Machine-learning estimates, not calculations

| crystal | space group | case | theory | result |
|---|---|---|---|---|
| CaF2 | Fm-3m | Cd at a Ca site paired with an extra, interstitial Li atom | ML-HSE06 | charge-neutral pair binding energy 1.51 eV |
| zircon, ZrSiO4 | - | nearest-neighbour configuration of substitutional Na on the Si site and the Ca-on-Si substitution | ML-HSE06 | binding energy (positive if they attract) (Ca_Si(-2) + Na_Si(-2) → Ca_Si–Na_Si(-4)) -0.54 eV |
| cubic In2O3 | - | S at a site normally held by O and F on the O sublattice on neighbouring sites | ML-estimated HSE06 | binding energy for E_F pinned at the conduction band's bottom 0.17 eV |
| zinc-blende GaP | - | B on Ga's site next to interstitial K | ML-estimated HSE06 | energy lowering upon pairing, B_Ga(0) + K_i(+1) → B_Ga–K_i(+1) 0.03 eV |
| baddeleyite-type HfO2 | - | substitutional Y on the Hf site in the first coordination shell of an interstitial Fe atom | surrogate HSE06 | binding energy of the pair in charge state +2 0.94 eV |
| sinoite (Si2N2O) | - | nearest-neighbour pair of W occupying one Si site and Se on the N sublattice | ML-HSE06 | charge-conserving binding energy for Se_N(+1) + W_Si(0) → Se_N–W_Si(+1) 0.68 eV |
| 3C-SiC | F-43m | Ni on Si's site next to P on Si's site | estimated HSE06 | fixed-charge binding energy for Ni_Si(0) + P_Si(+1) → Ni_Si–P_Si(+1) 0.06 eV |
| bulk 2H-WSe2 | - | Mo on W's site next to interstitial C | ML-HSE06 | binding energy (Fermi level at the valence band's top) 0.06 eV |
| α-quartz SiO2 | - | Al_Si substitutional defect adjacent to As on the O sublattice | estimated HSE06 | defect-pair binding energy for Al_Si(-1) + As_O(0) → Al_Si–As_O(-1) 0.22 eV |
| fluorite CeO2 | - | Li interstitial immediately neighbouring the Zn_Ce substitutional defect | estimated HSE06 | neutral-state association energy 3.52 eV |
| β-Si3N4 | - | 1NN complex of the Mn_Si substitutional defect with the Se-on-N substitution | surrogate HSE06 | fixed-charge binding energy (q = -1) 1.97 eV |
| InGaZnO4 | P2/m | Si-on-In substitution next to Na at an interstitial site, an ordered alloy | surrogate HSE06 | charge-conserving binding energy for Si_In(+1) + Na_i(+1) → Si_In–Na_i(+2) -0.06 eV |
| rock-salt MgO | - | Mn on Mg's site next to Sb on Mg's site | ML-estimated HSE06 | complex binding energy for total charge +2 0.34 eV |
| zinc-blende InP | - | nearest-neighbor pair of O on the P site and a F_P substitution | ML-predicted HSE06 | pair binding energy at total charge +1 0.76 eV |
| zinc-blende SiGe | F-43m | complex of boron replacing a silicon atom and tin replacing a silicon atom, an ordered alloy | estimated HSE06 | binding energy of the -1 complex 0.09 eV |
| corundum (Al2O3) | - | Li on the Al site paired with a Mo atom occupying an Al site | surrogate HSE06 | reaction energy gain for Li_Al(-2) + Mo_Al(+2) → Li_Al–Mo_Al(0) 2.06 eV |
| cubic Y2O3 | Ia-3 | 1NN complex of N substituting for O with the N-on-O substitution | surrogate HSE06 | energy gain upon N_O(0) + N_O(+2) → N_O–N_O(+2) 2.8 eV |
| wurtzite GaN | - | C on Ga's site next to Y on Ga's site | ML-HSE06 | pair binding energy at total charge +1 0.6 eV |
| litharge-type SnO | - | In_Sn substitutional defect adjacent to Si at a site normally held by Sn | ML-HSE06 | charge-conserving binding energy for In_Sn(-1) + Si_Sn(0) + h⁺ → In_Sn–Si_Sn(0) 0.14 eV |
| monoclinic ZrO2 | P21/c | Zn on the Zr sublattice directly beside the In_Zr substitutional defect | estimated HSE06 | Fermi-level-dependent binding energy at mid-gap -0.22 eV |
| ZB GaAs | - | In on Ga's site next to interstitial C | ML-predicted HSE06 | binding energy for all-neutral constituents 0.17 eV |
| In0.5Ga0.5As, with In and Ga in alternate (001) planes (the real alloy is mostly random) | - | Te_As substitutional defect as a nearest neighbour of Cu occupying one In site | estimated HSE06 | binding energy for E_F pinned at the conduction band's bottom 0.84 eV |
| wurtzite ZnO | - | Ba_Zn substitutional defect paired with the H interstitial at nearest-neighbour distance | ML-estimated HSE06 | association energy for Ba_Zn(0) + H_i(+1) → Ba_Zn–H_i(+1) 0.28 eV |
| beta-Ga2O3 | C2/m | Se_O substitutional defect in the first coordination shell of a single Be atom replacing Ga | ML-predicted HSE06 | complex binding energy for total charge +1 1.7 eV |
| C-type Sc2O3 | - | single Li atom replacing Sc and In substituting for Sc on neighbouring sites | ML-estimated HSE06 | reaction energy gain for In_Sc(0) + Li_Sc(0) → In_Sc–Li_Sc(0) 0.24 eV |
| c-BN | - | single P atom replacing B immediately neighbouring the Fe-on-B substitution | ML-HSE06 | pair binding energy for a Fermi level at the valence band's top -0.69 eV |
| ZnTe | F-43m | complex of B in place of one Zn atom and Cd substituting for Zn | ML-HSE06 | binding energy (positive if they attract) (Fermi level at mid-gap) 0.18 eV |
| wurtzite AlN | P63mc | Na-on-Al substitution adjacent to the Na interstitial | estimated HSE06 | binding energy (positive if they attract) (Na_Al(-1) + Na_i(+1) → Na_Al–Na_i(0)) 1.17 eV |
| diamond | - | Co interstitial with B substituting for C as its nearest neighbour | estimated HSE06 | neutral binding energy 5.42 eV |
| diamond-cubic Ge | Fd-3m | first-neighbour pair formed by the Si-on-Ge substitution and the Te-on-Ge substitution | ML-HSE06 | fixed-charge binding energy (q = +2) -0.08 eV |
| c-Si | - | complex of an extra, interstitial copper atom and interstitial silicon | surrogate HSE06 | neutral complex dissociation energy 1.43 eV |
| zinc-blende AlAs | - | O_As-Sb_Al pair | estimated HSE06 | binding energy for E_F pinned at mid-gap 1.54 eV |